Machine-learning estimates.

According to ML-HSE06, tetragonal InNi2O4 (space group I41/a, No. 88) has a high-frequency relative permittivity of 6.0.
At the ML-HSE06 level, orthorhombic LaBiO3 (space group Cmcm, No. 63) shows a high-frequency relative permittivity of 4.8.